Neural-network predictions for known or invented materials (not calculations)

an ML model of a dielectric-dependent hybrid with spin–orbit coupling predicts that β-Al0.75In0.25GaO3/β-Al0.75Ga1.25O3 on β-Al0.25Ga1.75O3(010) (remark: this method failed a lab check) has a hole barrier from the first layer into the second of 0.00 eV.